# Neural-network predictions

Ho2TeO2 in Immm; ML-HSE; ΔH_f: -3.11 eV/atom
Pt3Re on amorphous HfO2; ML-r²SCAN (remark: a learned potential made the glass); work of separation W_sep without relaxation: 1.66 J/m²
trigonal Hg9Ag6Mg3Na2F32 in #156; ML-r²SCAN; ΔH_f: -1.99 eV/atom
amorphous Al60Si40 oxynitride with 18% N; an ML model of a learned potential; ρ: 2.75 g/cm3